Machine-learning estimates, not calculations

Crystal & Symmetry & Case & Method & Result \\
\hline
monoclinic HfO2 & - & B at a site normally held by Hf with Si substituting for Hf as its nearest neighbour & ML-predicted HSE06 & binding energy (positive if they attract) (Fermi level at the host's own trapped hole's level) 0.89 eV \\
4H-SiC & - & first-neighbour pair formed by Co occupying one C site and Se at a site normally held by Si & ML-HSE06 & binding energy evaluated at the conduction band's bottom 1.4 eV \\
diamond cubic Si & Fd-3m & C at a Si site next to an extra, interstitial Co atom & ML-predicted HSE06 & energy released by the reaction C_Si(0) + Co_i(0) → C_Si–Co_i(0) 0.08 eV \\
α-Al2O3 & - & Ag on Al's site next to Li on Al's site & ML-estimated HSE06 & binding energy (positive if they attract) (between neutral defects) 1.07 eV \\